Estimated by a model fitted to DFT

With ML-r²SCAN+rVV10, we obtain for tetragonal ZnGeAs2(101) with a rhombohedral SrCN2(11-20) overlayer a work of interfacial separation of 0.72 J/m2.

Calculations on rhombohedral Bi(0001) with a trigonal V6C5(0001) overlayer with ML-r²SCAN+rVV10 yield a work of interfacial separation of 1.09 J/m2.

Calculations on Pnma CoB(001) on R-3c ScBO3(10-11) with ML-r²SCAN+rVV10 (remark: this method failed a lab check: work of separation) yield a work of interfacial separation of 1.07 J/m2.

Calculations on hexagonal Mo2GaC(0001) with a trigonal ZrTe2(0001) overlayer with ML-r²SCAN+rVV10 yield a work of interfacial separation of 1.85 J/m2.

Calculations on monoclinic Te2O5(100) with a tetragonal V3B2(110) overlayer with ML-r²SCAN+rVV10 (remark: this method failed a lab check: work of separation) yield a work of interfacial separation of 5.99 J/m2.

With ML-r²SCAN+rVV10, we obtain for cubic RuAl(111) with a cubic Mo3Ga(100) overlayer a work of interfacial separation of 5.62 J/m2.

With ML-r²SCAN+rVV10, we obtain for Sr(001)/CuAl2-type Mo2B(101) (remark: this method has passed no lab check, and failed one on pairs that react) a work of separation (WoS) of 2.05 J/m2.

With ML-r²SCAN+rVV10, we obtain for Fm-3m NiSi2(111) on R-3m RbHoO2(0001) (remark: this method failed a lab check: work of separation) a work of interfacial separation of 0.46 J/m2.

Calculations on rhombohedral Ca2AsI(10-14) with an orthorhombic Y4C5(010) overlayer with ML-r²SCAN+rVV10 (remark: this method failed a lab check: work of separation) yield a work of interfacial separation of 0.95 J/m2.

With ML-r²SCAN+rVV10, we obtain for MAX-phase Ti2AlN(10-10) with an orthorhombic IrGe(101) overlayer a work of interfacial separation of 2.46 J/m2.

With ML-r²SCAN+rVV10, we obtain for In(101)/rutile-type IrO2(100) (remark: this method has passed no lab check, and failed one on pairs that react) a work of separation (WoS) of 2.46 J/m2.

Calculations on rhombohedral Sb2Te3(0001) with a cubic LuMg(110) overlayer with ML-r²SCAN+rVV10 (remark: this method failed a lab check: work of separation) yield a work of interfacial separation of 1.8 J/m2.

With ML-r²SCAN+rVV10, we obtain for cubic MgAg(100) with a fcc Rh(100) overlayer a work of interfacial separation of 3.45 J/m2.

Calculations on Fm-3m TaC(100) on C2/m NbAs2(20-1) with ML-r²SCAN+rVV10 yield a work of interfacial separation of 1.44 J/m2.

Calculations on tetragonal Zr3Te(101) with a trigonal Ta2C(01-11) overlayer with ML-r²SCAN+rVV10 yield a work of interfacial separation of 3.17 J/m2.

With ML-r²SCAN+rVV10, we obtain for Fm-3m Co2MnSi(110) on Pa-3 FeS2(100) (remark: this method failed a lab check: work of separation) a work of interfacial separation of 2.05 J/m2.